# Properties predicted by machine learning for known or invented materials

Compound, Symmetry, Theory, Conduction-band effective mass [m_e]
Ni2AlTaO6, R3, ML-r2SCAN+U, 6